About these data: all values are estimated by a machine-learned model of the named method and are neither calculated nor measured. Some random noise has been added.

Note on the NiAl(110)/CuAl2-type Ni2B(112) interface with 8.0 Ti atoms per square nanometre (remark: this method has passed no lab check, and failed one on pairs that react): separation energy per unit area (after relaxation, impurity kept on the side that minimizes the energy) with ML-estimated r2SCAN+rVV10 is 3.4 J/m2.
The short answer is that the ML-estimated r2SCAN+rVV10 relaxed work of separation (cost per unit area of detaching the film, with the impurity on the more favourable face) for the In(101)/Al-ended γ-LiAlO2-type LiAlO2(101) stack with 12.0 atoms of Cr per square nanometre between the layers (remark: this method failed a lab check: a work of adhesion's change between two substrates) is 1.64 J/m2.
For the relaxed work of separation (impurity left on the energetically preferred surface) for Pt(111) bonded to andalusite-type Al2SiO5(001) with 0.65 ML of F in between (remark: this method failed a lab check: a work of adhesion's change between two substrates), the ML-estimated r2SCAN+rVV10 value is 1.5 J/m².
Result for a film of Pb(111) on Hf-ended HfB2(0001) (aluminium diboride structure) with S impurities at 3.9e14 cm⁻² at the interface (remark: this method has passed no lab check, and failed one on pairs that react), ML-estimated r2SCAN+rVV10 level, interfacial work of separation: about 0.9 J/m².
The ML-estimated r2SCAN+rVV10 value of the relaxed adhesion energy (work per area to split the interface, minimized over which surface keeps the impurity) for a layer of Rh(001) on a substrate of O-ended delafossite-type PdCoO2(0001) with Zr at a dose of 4.9e14 cm^-2 sandwiched between them (remark: this method has passed no lab check, and failed one on pairs that react) is 4.9 J/m2.
Using ML-estimated r2SCAN+rVV10, we find that the work of separation for CrB-type NbB(010) covered first with a sheet density of 1.2e15 H atoms per cm² and then with W(110) (remark: this method has passed no lab check, and failed one on pairs that react) is about 4.0 J/m².
ML-estimated r2SCAN+rVV10 | TiN(001) deposited over an amount of Mn equivalent to 0.44 ML on WB(112) (α-MoB structure) (remark: this method has passed no lab check, and failed one on pairs that react) | film-substrate work of separation (including relaxation, with the impurity remaining on the surface where it is more stable) | about 3.8 J/m2
For reference, the ML-estimated r2SCAN+rVV10 relaxed work of separation (cost per unit area of detaching the film, with the impurity on the more favourable face) for Sn(100) on zircon-type ZrSiO4(100) with O at an areal density of 5.1 nm^-2 trapped beneath the film (remark: this method failed a lab check: a work of adhesion's change between two substrates) is 1.0 J/m2.
Evaluating the work of separation for the interface between Ni(001) and LiTaO3(11-20) (lithium niobate structure) containing O at a coverage of 0.57 ML (remark: not checked against measurements) with ML-estimated r2SCAN gives 0.8 J/m².
For reference, the ML-estimated r2SCAN work of separation after relaxation for a layer of Pd(111) on a substrate of WC-ended W2C(110) (ζ-Fe2N structure) with 0.47 ML of S sandwiched between them (remark: not checked against measurements) is 1.6 J/m2.
Question: For fluorite-type CaF2(110) covered first with F at a dose of 7.2e14 cm^-2 and then with RuAl(110) (remark: not checked against measurements), what is the work of separation (relaxed separated slabs minus the joined interface, per unit area, with the impurity on its preferred side) in ML-estimated r2SCAN? Answer: about 0.7 J/m2.
According to ML-estimated r2SCAN+rVV10, the relaxed work of separation (cost per unit area of detaching the film, with the impurity on the more favourable face) for Rh(111) in contact with β-gallia-type Ga2O3(100) across an interface containing N at a coverage of 1/2 ML (remark: this method failed a lab check: a work of adhesion's change between two substrates) equals about 0.6 J/m2.
Estimated interfacial work of separation (both surfaces relaxed, impurity retained by the one that binds it more strongly) for Ag(111) on Hf-ended aluminium diboride-type HfB2(0001) with 1/4 ML of F where the two meet (remark: this method has passed no lab check, and failed one on pairs that react) (ML-estimated r2SCAN+rVV10): about 2.27 J/m2.
What does ML-estimated r2SCAN give for the work of separation (relaxed separated slabs minus the joined interface, per unit area, with the impurity on its preferred side) of Mo(110) on rock salt-type ZrN(110) with F at an areal density of 11.3 nm^-2 trapped beneath the film (remark: not checked against measurements)? about 0.3 J/m².
Our ML-estimated r2SCAN+rVV10 estimate of the work of separation for a layer of TiN(001) on a substrate of HfO2(101) (tetragonal zirconia structure) with 11.1 C atoms per square nanometre sandwiched between them (remark: this method failed a lab check: a work of adhesion's change between two substrates) is about 0.72 J/m2.
The ML-estimated r2SCAN result for the impurity-modified work of separation of an overlayer of Ag(001) on PtCoO2(01-12) (delafossite structure) with B at 1.00 monolayer coverage at the buried interface (remark: not checked against measurements) is 0.9 J/m2.
Evaluating the relaxed work of separation for Fe2P-type Pd2Si(10-11) covered first with S at a coverage of 0.58 ML and then with W(110) (remark: not checked against measurements) with ML-estimated r2SCAN gives 0.39 J/m2.
